ML estimates (not simulated directly):

Calculations on La$_{3}$RhS$_{2}$ (Immm, #71) with ML-r²SCAN+rVV10 yield an estimated energy band gap of 0.0 eV. With ML-r²SCAN+rVV10, we obtain for a neutral I vacancy in Rb4MgI6 (P4/mnc) (I-rich) an energy of formation of 3.2 eV. Calculations on trigonal La$_{2}$O$_{3}$(0001)/PbSe(100), coincidence cell 2 with ML-r²SCAN+rVV10 (remark: this method failed a lab check) yield a work of separation of 0.5 J m-2. With ML-r²SCAN with HSE06 band edges, we obtain for interstitial O (O$_\text{i}$) in GeOS (P2$_{1}$3, #198) (growth conditions most conducive to defect formation) (remark: further charges may be stable) a ΔH$_{f}$ (E$_{F}$ = E$_{VBM}$ + E$_{g}$/2) of 2.0 eV. Calculations on a (001)-oriented tavorite-type Fe(SO$_{4}$)F surface (C2/c, #15) (from the bulk band edges) with ML-r²SCAN+U yield an ionisation energy of 9.8 eV. With ML-r²SCAN+rVV10, we obtain for GeO$_{2}$N (Pm, #6) an effective mass of electrons of 0.7 m0. Calculations on the CdSe/AlSb heterojunction on a (001) ZnTe substrate with ML-HSE06 with spin–orbit coupling (remark: this method failed a lab check) yield a barrier height for holes going from the first layer to the second layer of -1.2 eV. Calculations on Ca$_{3}$MnO$_{4}$ (C2/m, #12) with ML-r²SCAN+U yield an effective mass of electrons of 0.7 m0. Calculations on amorphous As–Sb–Te–S (5 at.% As, 37 at.% Sb, 41 at.% Te and 17 at.% S) with ML-HSE06 hybrid DFT (remark: a learned potential made the glass) yield an estimated band gap E$_{g}$ excluding band-tail states of 1.4 eV. With ML-r2SCAN meta-GGA, we obtain for Zn$_{7}$Si$_{3}$HClO$_{13}$ (P1, #1) an E$_{form}$ of -2.1 eV per atom. Calculations on Y$_{2}$Sc$_{2}$BiSb (I4mm, #107) with ML-r2SCAN meta-GGA yield an E$_{form}$ of -0.9 eV per atom. Calculations on Lu$_{2}$Co$_{7}$ (R$\bar{3}$m, #166) with ML-r2SCAN meta-GGA yield an E$_{form}$ of -0.1 eV per atom. Calculations on a (141)-oriented Zn$_{2}$InAsSe$_{2}$ surface (Imm2, #44) (from the bulk band edges) with ML-HSE06 hybrid DFT yield an ionisation energy of 5.7 eV. Calculations on a (100)-oriented Pa$_{2}$Ni$_{3}$Sn$_{2}$ surface (Pmma, #51) with ML-r2SCAN meta-GGA yield a work function φ of 3.9 eV. With ML-r2SCAN meta-GGA, we obtain for Lu(SeH)Se (Pca2$_{1}$, #29) an estimated energy band gap of 2.1 eV. With ML-r²SCAN and HSE06, we obtain for Rb₃Hg₃AsClF₁₃ (No. 88) a static k value of 8. With ML-r2SCAN meta-GGA, we obtain for the (100) surface of CaLa2PdO5 (P4/mbm) (from the bulk band edges) an ionisation energy of 3.3 eV. Calculations on the AlSb/InAs$_{0.9375}$P$_{0.0625}$ heterojunction on a (001) InP substrate with ML-HSE06 with spin–orbit coupling (remark: this method failed a lab check) yield a barrier height for electrons going from the first layer to the second layer of -1.0 eV. Calculations on C$_{14}$H$_{4}$N$_{4}$F$_{6}$ (P$\bar{1}$, #2) with ML-r²SCAN+rVV10 yield an estimated energy band gap of 2.4 eV. With ML-r2SCAN meta-GGA, we obtain for a solid solution of cadmium in copper at a temperature of 850 K a Gibbs energy of GB segregation of -0.5 eV. Calculations on Ca$_{2}$Mg$_{2}$V$_{2}$O$_{9}$ (P$\bar{1}$, #2) with ML-GW (G0W0 from r²SCAN) yield an estimated energy band gap of 6.1 eV. Calculations on a (110)-oriented O$_{20}$H$_{12}$Cd$_{3}$N$_{14}$S$_{6}$ surface (P$\bar{1}$, #2) (from the bulk band edges) with ML-HSE06 hybrid DFT yield an ionisation energy of 8.0 eV. Calculations on Bi$_{4}$TiO$_{8}$ (C2/m, #12) with ML-r2SCAN meta-GGA (remark: without LO-TO splitting) yield a maximum zone-center phonon frequency (no LO-TO splitting) of 685 cm⁻¹. Calculations on amorphous SiCaBZrO$_{x}$ (Si:Ca:B:Zr = 43:29:16:12) with ML-r²SCAN+rVV10 (remark: a learned potential made the glass) yield a mass density of 2.9 g/cm³.